According to ML-r²SCAN+rVV10 shifted to the HSE06 gap, Cs2GeCl4 (space group I4/mmm) has a birefringence Δn at long wavelengths of 0.157.

According to ML-r²SCAN+rVV10 shifted to the HSE06 gap, Li2TlAlSe4 (space group I-4) has a birefringence Δn at long wavelengths of 0.0215.

At the ML-r²SCAN+rVV10 shifted to the HSE06 gap level, K2CeAcS4 (space group P2/m, No. 10) shows a birefringence Δn at long wavelengths of 0.094.

At the ML-r²SCAN+rVV10 shifted to the HSE06 gap level, RbNaZn2As2 (space group P4mm, No. 99) shows a birefringence Δn at long wavelengths of 0.28.

According to ML-r²SCAN+rVV10 shifted to the HSE06 gap, TlUF6 (space group Cc) has a birefringence Δn at long wavelengths of 0.028.

At the ML-r²SCAN+U shifted to the HSE06 gap level, Fe2Ga2Sb2O9 (space group Pbam, No. 55) shows a birefringence Δn at long wavelengths of 0.046.

At the ML-r²SCAN+rVV10 shifted to the HSE06 gap level, AgMg2InS4 (space group Cm) shows a birefringence Δn at long wavelengths of 0.061.

According to ML-r²SCAN+rVV10 shifted to the HSE06 gap, In2CuAuF6 (space group I4/mmm, No. 139) has a birefringence Δn at long wavelengths of 0.68.

According to ML-r²SCAN+U+rVV10 shifted to the HSE06 gap, TlRuHBr6 (space group C2, No. 5) has a birefringence Δn at long wavelengths of 0.36.

According to ML-r²SCAN shifted to the HSE06 gap, BeAl2ZnO5 (space group Cm) has a birefringence Δn at long wavelengths of 0.0172.

At the ML-r²SCAN shifted to the HSE06 gap level, LiCaCuS2 (space group P3m1, No. 156) shows a birefringence Δn at long wavelengths of 0.0205.

According to ML-r²SCAN shifted to the HSE06 gap, K2Th(PO4)2 (space group P2_12_12, No. 18) has a birefringence Δn at long wavelengths of 0.0140.

At the ML-r²SCAN+rVV10 shifted to the HSE06 gap level, (C6H10N2)Br2 (space group P-1, No. 2) shows a birefringence Δn at long wavelengths of 0.241.

According to ML-r²SCAN shifted to the HSE06 gap, Mg3Ho4O9 (space group R32, No. 155) has a birefringence Δn at long wavelengths of 0.0166.

According to ML-r²SCAN shifted to the HSE06 gap + spin-orbit coupling, Ca6Sb2AsP (space group P2_1/c, No. 14) has a birefringence Δn at long wavelengths of 0.064.

At the ML-r²SCAN+rVV10 shifted to the HSE06 gap level, K2RbNa3Te4As2 (space group P3, No. 143) shows a birefringence Δn at long wavelengths of 0.41.

At the ML-r²SCAN+U shifted to the HSE06 gap level, AgScH2F8 (space group Cccm, No. 66) shows a birefringence Δn at long wavelengths of 0.259.

According to ML-r²SCAN+rVV10 shifted to the HSE06 gap, Rb2OsCl5F (space group I4mm, No. 107) has a birefringence Δn at long wavelengths of 0.066.

According to ML-r²SCAN+rVV10 shifted to the HSE06 gap, K12Ca4Br15Cl5 (space group Cm) has a birefringence Δn at long wavelengths of 0.0036.

According to ML-r²SCAN shifted to the HSE06 gap, TbDy3S6 (space group P2_1/m, No. 11) has a birefringence Δn at long wavelengths of 0.0240.

According to ML-r²SCAN+U shifted to the HSE06 gap, Ag2PbMnF6 (space group R3) has a birefringence Δn at long wavelengths of 0.0119.

At the ML-r²SCAN+rVV10 shifted to the HSE06 gap level, ZnCoO3 (space group P-1, No. 2) shows a birefringence Δn at long wavelengths of 0.35.

At the ML-r²SCAN+rVV10 shifted to the HSE06 gap level, InTlF6 (space group C2) shows a birefringence Δn at long wavelengths of 0.0262.

According to ML-r²SCAN+rVV10 shifted to the HSE06 gap, KCeGeSe4 (space group P2_1, No. 4) has a birefringence Δn at long wavelengths of 0.115.